Approximate values from a learned model for real and hypothetical materials (not simulated directly)

| Compound | Space group | System | Functional | Remark | Result |
|---|---|---|---|---|---|
| Sc3In/F-terminated diamond(111) interface | - | - | ML-r²SCAN with HSE06 band edges | this method failed a lab check | n-type barrier height 0.53 eV |
| InAlAs (In content 75%)/Al0.5Ga0.5As0.125Sb0.875 heterostructure on InP(110) | - | - | ML-HSE06 + SOC | this method failed a lab check | valence band offset E_v(In0.75Al0.25As) − E_v(Al0.5Ga0.5As0.125Sb0.875) -0.64 eV |
| NiTiN2 | R-3m | (10-14) surface | ML-r²SCAN+rVV10 | - | valence band maximum below the vacuum level 4.42 eV |
| Sr2VO3(PO4) | Cm | - | ML-HSE06 | - | high-frequency relative permittivity 2.77 |
| Cs3Ag3Sb2 | R-3m | (0001) surface, from the bulk band edges | ML-HSE06 | - | valence band maximum below the vacuum level 2.90 eV |
| Ca2N contact to single-layer WSe2 | - | - | ML-r²SCAN+rVV10 with HSE06 band edges | this method failed a lab check | n-type barrier height 0.58 eV |
| Fr3FeS3 | Cmce | - | ML-r²SCAN+rVV10 | - | electron band mass 13.9 mₑ |
| Nb3Ni on amorphous Al2O3 | - | - | ML-r²SCAN | a learned potential made the glass | W_sep (unrelaxed) 2.57 J m-2 |
| non-crystalline Al₂O₃-B₂O₃-TiO₂ (molar ratio 43.1:19.5:37.4) | - | - | ML-r²SCAN+rVV10 | a learned potential made the glass | ΔE_f -3.06 eV/atom |
| amorphous SiO2/HfO2 stack with an oxide layer whose cations are 75% titanium and 25% indium | - | - | ML-r²SCAN | a learned potential made the glass; this method failed a lab check; the HfO2 is largely crystalline | ΔV_T -0.088 V |
| ZrO2 with a crystalline Pt3W metal gate | - | - | ML-r²SCAN | a learned potential made the glass | W_sep (unrelaxed) 2.52 J m-2 |
| amorphous Sb64Sc23Ti13 oxide | - | - | ML-r²SCAN | a learned potential made the glass | predicted band gap including tail states 2.83 eV |
| Mo(110) on wurtzite-structured GaN(10−10) | - | - | ML-r²SCAN+rVV10 with HSE06 band edges | - | n-type barrier height 1.13 eV |
| KInSe2 | R-3m | temperature: 300 | ML-r²SCAN+rVV10 | - | average lattice thermal conductivity κ_L at 300 K without isotope scattering (Boltzmann transport equation, r2SCAN) 2.25 W/(m·K) |
| non-crystalline Y0.68Zr0.2Si0.07Hf0.05O1.66 | - | - | ML-r²SCAN+rVV10 | a learned potential made the glass | Young's modulus E 119 GPa |
| Fd-3m Si(111) on Cmcm InVO4(010) | - | - | ML-r²SCAN+rVV10 with HSE06 band edges | - | valence band offset E_v(Si) − E_v(InVO4) 2.79 eV |